# Approximate values from a learned model for materials that may not exist (not first-principles results)

Y2ZrGa3Pt6 [I-4m2, tetragonal]; ML-r2SCAN; lowest bare plasma energy over all polarisations 1.99 eV
NiAs-type RhTe; ML-r2SCAN; lowest bare plasma energy over all polarisations 5.34 eV
IrRh5Zn4 [P4/mmm, tetragonal]; ML-r2SCAN; lowest bare plasma energy over all polarisations 3.50 eV
Rh3IrIn4 [Pm, monoclinic]; ML-r2SCAN; lowest bare plasma energy over all polarisations 3.70 eV
SrAg4Pd2 [Cmmm, orthorhombic]; ML-r2SCAN; lowest bare plasma energy over all polarisations 4.63 eV
LaPdCuSbSn [P4/nmm]; ML-r2SCAN; lowest bare plasma energy over all polarisations 2.91 eV
VOsCu [C2/m]; ML-r2SCAN; lowest bare plasma energy over all polarisations 2.69 eV
Na3Sr4Mg3V2Ir3 [P6/mmm, hexagonal]; ML-r2SCAN; lowest bare plasma energy over all polarisations 1.40 eV
GeBi2 [C2/m, monoclinic]; ML-r2SCAN+rVV10; lowest bare plasma energy over all polarisations 6.43 eV
RaAgGaGe2 [I-4m2, tetragonal]; ML-r2SCAN; lowest bare plasma energy over all polarisations 2.57 eV
CaPd5Sb2 [Immm, orthorhombic]; ML-r2SCAN; lowest bare plasma energy over all polarisations 3.34 eV
Ca3Pt7Ir2 [R-3m, rhombohedral]; ML-r2SCAN; lowest bare plasma energy over all polarisations 2.69 eV